Estimated by a model fitted to DFT

Task: estimate the ML-DFT-HSE06 result for Be on In's site next to Ge on Ga's site in InGaZnO4 [P2/m] (an ordered alloy).
Answer: binding energy (positive if they attract) (Fermi level at mid-gap) 0.37 eV

Q: What does ML-predicted DFT-r2SCAN give for interstitial arsenic (As_i) diffusion in fluorite-type calcium difluoride (+3 charge state)?
A: The migration barrier is 1.89 eV.

Q: What does ML-estimated DFT-r2SCAN give for interstitial germanium (Ge_i) diffusion in bixbyite scandium sesquioxide (+4 charge state)?
A: The migration barrier is 2.18 eV.

Task: estimate the surrogate DFT-HSE06 result for a pair made of a niobium atom occupying a silicon lattice site and antisite silicon on the nitrogen sublattice in β-trisilicon tetranitride.
Answer: binding energy (positive if they attract) (Nb_Si(+1) + Si_N(+2) + h⁺ → Nb_Si–Si_N(+4)) 1.11 eV

Q: What does ML-estimated DFT-HSE06 give for a pair made of antisite oxygen on the indium sublattice and an oxygen self-interstitial in bixbyite diindium trioxide [No. 206] (remark: shallow levels aren't counted)?
A: The transition level above valence band (+1/0) is 1.82 eV.

Task: estimate the surrogate DFT-HSE06 result for Li on Al's site next to P on N's site in wurtzite AlN [P63mc] (remark: shallow levels aren't counted).
Answer: transition level above valence band (0/-1) 2.2 eV

Task: estimate the ML-DFT-HSE06 result for Nb on W's site next to interstitial K in 2H-WSe2 [P63/mmc].
Answer: binding energy (positive if they attract) (Nb_W(-1) + K_i(+1) → Nb_W–K_i(0)) 0.39 eV

Q: What does ML-predicted DFT-HSE06 give for a pair made of a fluorine atom occupying a nitrogen lattice site and a niobium atom occupying a boron lattice site in h-boron nitride [No. 194]?
A: The binding energy (positive if they attract) (F_N(0) + Nb_B(0) → F_N–Nb_B(0)) is 3.06 eV.

Q: What does estimated DFT-HSE06 give for a pair made of a phosphorus atom occupying an aluminum lattice site and interstitial chlorine in alpha-aluminum(III) oxide [No. 167]?
A: The binding energy (positive if they attract) (P_Al(-2) + Cl_i(-1) → P_Al–Cl_i(-3)) is 0.77 eV.

Task: estimate the ML-predicted DFT-HSE06 result for a pair made of interstitial chromium and interstitial fluorine in 4H-carborundum (remark: shallow levels aren't counted).
Answer: transition level above valence band (0/-1) 2.87 eV

Task: estimate the surrogate DFT-r2SCAN result for interstitial selenium (Se_i) diffusion in diamond-cubic carbon (-2 charge state).
Answer: migration barrier 4.84 eV

Q: What does ML-predicted DFT-HSE06 give for Ni migration by the interstitial mechanism in La2O3 [P-3m1] (hexagonal, charge +1)?
A: The migration barrier is 0.67 eV.